- Ti₃Sb/Ge(111) contact: ML-DFT-r2SCAN specific interfacial energy 0.0 J/m²
- CaSi₂/AlN(000-1) contact: ML-DFT-r2SCAN specific interfacial energy 1.4 J/m²
- TiPt₈/CdS(0001) contact: ML-DFT-r2SCAN specific interfacial energy 0.8 J/m²
- ScIr/AlGaSb₂(001) contact: ML-DFT-r2SCAN specific interfacial energy 0.5 J/m²
- Zr₃Au/6H-SiC(000-1) contact: ML-DFT-r2SCAN specific interfacial energy 1.0 J/m²
- NbCrN/InGaAs₂(110) contact: ML-DFT-r2SCAN specific interfacial energy 0.5 J/m²
- Pt₂Si/BeTe(001) contact: ML-DFT-r2SCAN specific interfacial energy 1.0 J/m²
- MoP on AlGaN2(000-1): ML-DFT-r2SCAN specific interfacial energy 1.3 J/m²
- TiGa3 on AlGaSb2(001): ML-DFT-r2SCAN specific interfacial energy 1.1 J/m²
- MoP on c-BN(001): ML-DFT-r2SCAN specific interfacial energy 4.7 J/m²
- V₂H/6H-SiC(000-1) contact: ML-DFT-r2SCAN specific interfacial energy 1.3 J/m²
- MoIr on c-BN(110): ML-DFT-r2SCAN specific interfacial energy 4.2 J/m²
- Zr₃In/ZnTe(001) contact: ML-DFT-r2SCAN specific interfacial energy 0.1 J/m²
- PdGa5 on In2AsP(001): ML-DFT-r2SCAN specific interfacial energy 0.4 J/m²
- Zr₆FeAl₂/ZnO(0001) contact: ML-DFT-r2SCAN specific interfacial energy -5.0 J/m²
- CuS₂/InAs(001) contact: ML-DFT-r2SCAN specific interfacial energy 0.0 J/m²
- PdAs2 on CdTe(110): ML-DFT-r2SCAN specific interfacial energy 0.9 J/m²
- Ti₅Ge₃/SiGe(001) contact: ML-DFT-r2SCAN specific interfacial energy 0.9 J/m²
- NiSi₂/ZnO(000-1) contact: ML-DFT-r2SCAN specific interfacial energy -1.4 J/m²
- LaZn/ZnO(10-10) contact: ML-DFT-r2SCAN specific interfacial energy -3.1 J/m²
- Pd/Ge(001) contact: ML-DFT-r2SCAN specific interfacial energy -2.5 J/m²
- Zr₃Cu₄Si₂/GaN(0001) contact: ML-DFT-r2SCAN specific interfacial energy -0.5 J/m²
- Rh₃Te₂/Si(001) contact: ML-DFT-r2SCAN specific interfacial energy -0.8 J/m²
- Pt₃Pb/CdTe(110) contact: ML-DFT-r2SCAN specific interfacial energy 0.2 J/m²
- VB₂/InGaAs₂(001) contact: ML-DFT-r2SCAN specific interfacial energy 1.8 J/m²
- PtGa₂/O-terminated diamond(110) contact: ML-DFT-r2SCAN specific interfacial energy 0.4 J/m²
- RuO₂/BP(110) contact: ML-DFT-r2SCAN specific interfacial energy -2.5 J/m²
- HfB₂/diamond(111) contact: ML-DFT-r2SCAN specific interfacial energy 3.9 J/m²
- Nb₃Sb/AlGaN₂(0001) contact: ML-DFT-r2SCAN specific interfacial energy 0.9 J/m²
- Ni/4H-SiC(000-1) contact: ML-DFT-r2SCAN specific interfacial energy 1.1 J/m²
- Hf₃Si₂/InGaP₂(110) contact: ML-DFT-r2SCAN specific interfacial energy 0.4 J/m²
- Ca/AlGaAs₂(001) contact: ML-DFT-r2SCAN specific interfacial energy -2.9 J/m²